Formula; Space group; Functional; Result
Bi2Se2S; R-3m; ML-r2SCAN+rVV10; electron mass m* in the basal (ab) plane 0.125 m_0
La4Al10Pt12Au3; R3m; ML-DFT-r2SCAN; Young's modulus (Y) 130 GPa